Estimates, from a fitted model

# ML-estimated refractive index; ML-estimated static relative permittivity; ML-estimated fundamental band gap [electron volts]
K4B9Se9: 2.20 7.3 2.70
RbNaSeO4: 1.53 6.2 5.05
Cs0.1K0.9Na2BN2: 1.76 10.0 3.06
TlH9Br3N3: 1.78 8.1 3.43
BaKF3: 1.41 8.4 10.03
Tl2Sr2S3O12: 1.70 13.7 5.34
Nb0.68Sb0.32BO4: 2.08 13.3 3.60
Ba3Ta2Cd0.9Ni0.1O9: 2.09 35.6 4.09
La3TeO6F3: 1.85 15.9 4.25
Cu3YSrB5O13: 1.84 9.4 2.65
Rb1.7Cs0.3Ca2Te3O12: 1.79 11.7 3.37
CdN2H6Br2: 1.74 7.0 4.30
RbH2ClO5: 1.46 5.4 7.50
AsN3H9F5: 1.44 4.46 6.34
ZrSrGe3O9: 1.74 9.9 5.16
Rb2H4WO6: 1.60 6.4 4.70
CuCa3ON2: 2.31 14.8 1.26
Pm-3m MgH4NF3: 1.40 5.4 9.37
SrFH0.61Br0.39: 1.71 8.5 5.68
HoYO3: 1.96 17.1 5.82
Cs3C3SnO9F: 1.61 7.2 4.94
ReBr4: 2.49 5.6 1.26
FeHf2NaF11: 1.45 7.3 4.03
TiZnSe3: 3.20 30.7 0.64